Estimates, from a fitted model

For each compound: ML-estimated elastic constant C44 [GPa]; ML-estimated highest zone-centre phonon frequency [cm^-1]
Zn0.97Hg0.03Se is 38 221
Sn(WO4)2 is 29 1050
DyFeRu4 is 77 282
YbB7 is 53 1296
CrCoAu is 90 247
BPd is 90 757
Mn0.6Mg0.4 is 47 325
Dy2Zr2O7 is 90 780
Al0.8Os0.75Co5.57W0.88 (Pm-3m, No. 221) is 170 322
PrGa4 is 41 244
TiGe is 75 335
mercury monohydride is 9 1036
SmTeI (R-3m, No. 166) is 12 162
BaErZn is 12 132
Ba2Gd3I11Cl2 is 10 178
Sr0.85Ba0.15O is 52 359